Compound, Symmetry, Case, Theory, Remark, Result
MgCdS2, Cm, Ag on Cd's site, "an ML model of the study of a defect (r2SCAN+rVV10, against HSE06's band edges)", further charges may be stable, "defect formation energy for a midgap Fermi level, minimized over the allowed atomic chemical potentials 0.6 eV"
ordered AgGaSe1.5S0.5, "C2, #5", "Sb-on-Se substitution, at the chemical potential limit most favorable to the defect", ML-r2SCAN with HSE06 band edges, further charges may be stable, formation energy ΔEf with the Fermi level at the center of the bandgap 1.2 eV